Surrogate-model predictions

{"formula": "4H-CSi", "sg": "P6_3mc", "case": "Sc–Al complex (Sc_Si–Al_C)", "xc": "ML-estimated DFT-HSE06", "complex binding energy (Al_C⁺² + Sc_Si⁰ + h⁺ → (Al_C-Sc_Si)⁺³, positive = bound) [eV]": 1.83}
{"formula": "monoclinic O2Zr", "case": "vacancy–Na complex (V_Zr–Na_Zr)", "xc": "estimated DFT-HSE06", "complex binding energy (Fermi level at the host's own trapped hole's level, positive = bound) [eV]": 0.64}